compound & symmetry & method & formation energy [eV/atom] \\
\hline
Ca2ZnIn9N9O3 & Pmn21 & ML-r2SCAN & -0.64 \\